Estimates from a network trained on simulations for possibly hypothetical materials (not first-principles results):

Calculations on the cubic NaRb<sub>2</sub>MoF<sub>6</sub>(111) surface in Fm-3m with ML-r2SCAN+U yield a surface energy of 0.51 J/m².

With ML-r2SCAN+rVV10, we obtain for 1L MoS<sub>2</sub> in contact with Mo(111) a rigid work of separation of 2.12 J/m².

With ML-DFT-r2SCAN, we obtain for SiCaON glass (33.7 at.% Si, 2.9 at.% Ca, 49.4 at.% O and 13.9 at.% N) (remark: a learned potential made the glass) a low-frequency dielectric constant of 5.55.

With ML-r2SCAN+rVV10, we obtain for Ba3PN in Pm-3m a hole effective mass of 0.41 m_e.